Machine-learning estimates, not calculations

| Compound | Theory | Work per unit area to separate the interface into two free surfaces [J/m2] |
|---|---|---|
| Ru₅Si₃(010) [Pbam] grown on VB₂(10-12) [P6/mmm] | ML-predicted r2SCAN+rVV10 | 4.62 |